Machine-learning estimates, not calculations

ML-r2SCAN+rVV10 run on Sb2Se3 (100) covered by Pt5Se4 (001) (remark: this method failed a lab check: work of separation) finished: separation work = 0.48 J/m2
ML-r2SCAN+rVV10 run on Pa-3 PdAs2(110) on Im-3m Fe(110) finished: separation work = 2.8 J/m2
ML-r2SCAN+rVV10 run on InGaSb2 (100) [zincblende (110)] covered by TaB (010) (remark: this method failed a lab check: work of separation) finished: separation work = 3.04 J/m2
ML-r2SCAN+rVV10 run on CuAu (110) covered by Co2B (110) finished: separation work = 3.54 J/m2